Estimates, from a fitted model

For each compound: ML-estimated enthalpy of formation [eV atom⁻¹]; ML-estimated θ_D [K]
SmPdP: -1.4, 287
HfAs₂C₃NO₆F: -1.5, 250
KTaS₃: -1.3, 222
GaHSe2: -0.52, 234
F₁₂Mo: -1.2, 186
ScCu₅: -0.18, 344
trigonal copper diiodide (space group P3̄m1): -0.22, 132
Co₃Al: -0.25, 418
TePb₂O₄: -1.2, 187
In3SI9O28: -0.70, 222
KNa₉Te₅: -1.1, 207
Li9N1.67O2.33: -1.3, 777
Re₂Ta₂O₉: -2.4, 455
S2Y: -2.0, 349
cubic NaGdTl₂Cl₆ (space group Fm3̄m): -1.9, 159
DyVSiO6: -3.1, 494
ScSnTe3: -0.78, 173
La₂Hg: -0.37, 141
V₅FeO₁₄: -2.2, 430
Rb₂Y₁₅Pd₉: -0.63, 194
cubic Nb₃.₃₁Ge₀.₆₉ (space group Pm3̄n): -0.23, 331
Pr₀.₂₄Nd₃.₇₆Au₂O₉: -2.7, 332
MgAs₄Se₆Cl₁₀: -0.65, 159
Cr₄Pb: 0.19, 336
InSn2: -0.04, 144
Cs₅Dy₂Cl₁₁: -2.5, 146
Cs₂NaNdBr₆: -2.2, 142
K₄Te₂Pt₃Br₁₂Cl₁₂: -0.9, 125
cubic Cs₂IrBr₆ (space group Fm3̄m): -1.2, 106
Ca(BrO3)2: -0.78, 280
RbSn₄O₄: -1.4, 214
In₇Ir₃: -0.28, 251